Machine-learning estimates, not calculations

With ML-HSE06, we obtain for the nearest-neighbour configuration of Cd on the Hf sublattice and interstitial N in monoclinic HfO2 an energy lowering upon pairing, Cd_Hf(-1) + N_i(+2) → Cd_Hf–N_i(+1) of 2.24 eV.
Calculations on the Ti_Al substitutional defect directly beside a single Na interstitial in w-AlN with estimated HSE06 yield a fixed-charge binding energy for Ti_Al(0) + Na_i(+1) → Ti_Al–Na_i(+1) of 0.3 eV.
With ML-predicted HSE06, we obtain for the Mo_Si substitutional defect and Ge on the Si sublattice side by side in sinoite (Si2N2O) a complex binding energy, Ge_Si(-2) + Mo_Si(-1) → Ge_Si–Mo_Si(-3) of -0.73 eV.
With estimated HSE06, we obtain for a complex of the Re-on-C substitution and a single S atom replacing C at nearest-neighbour separation in diamond a binding energy (positive if they attract) (Re_C(+1) + S_C(+2) → Re_C–S_C(+3)) of -0.85 eV.
With estimated HSE06, we obtain for the nearest-neighbour configuration of Mg substituting for Si and the Zn_Si substitutional defect in 4H-SiC (remark: shallow levels aren't counted) a transition level above valence band (-3/-4) of 2.58 eV.
With ML-estimated HSE06, we obtain for a nearest-neighbor pair of a N interstitial and Fe substituting for Al in α-Al2O3 a binding energy (positive if they attract) (Fe_Al(0) + N_i(0) → Fe_Al–N_i(0)) of 0.78 eV.
With surrogate r2SCAN, we obtain for interstitial Sb atoms carrying total charge +3 in MoS2 (bulk 2H) a kinetic barrier to long-range diffusion of 1.46 eV.
With surrogate HSE06, we obtain for yttrium replacing a tin atom beside carbon at an oxygen site in cassiterite (SnO2) a binding energy of the neutral pair of 3.08 eV.
With ML-HSE06, we obtain for a single C interstitial adjacent to the Cr interstitial in diamond cubic Si (space group Fd-3m) a binding energy with the Fermi level at mid-gap of 1.64 eV.
With ML-estimated HSE06, we obtain for the Na_Mg-Cr_i pair in MgO (space group Fm-3m) (remark: shallow levels aren't counted) a +1/0 level relative to the VBM of 3.58 eV.
Calculations on Zr on Si's site next to interstitial H in β-Si3N4 with ML-predicted HSE06 (remark: shallow levels aren't counted) yield a thermodynamic charge transition level (-1/-2) from the valence band of 5.16 eV.
With ML-predicted DFT-HSE06, we obtain for a vanadium interstitial defect neighboring lithium substituting for boron in c-BN an association energy (neutral pair from neutral constituents, > 0 is attractive) of 8.78 eV.
Calculations on Y-site W with an adjacent Y vacancy with charge 0 in YOF (space group R-3m) (rhombohedral) with ML-predicted HSE06 yield a hopping barrier for long-range diffusion of 3.5 eV.
Calculations on diffusing Br interstitials [-1] in zinc-blende BAs with estimated r2SCAN yield a migration barrier of 1.55 eV.
Calculations on W_i in the +4 charge state in Sc2O3 (bixbyite) with estimated r2SCAN yield a migration barrier of 2.41 eV.
Calculations on mobile interstitial As with charge +3 in tetragonal SrTiO3 with ML-estimated r2SCAN yield a migration energy of 1.16 eV.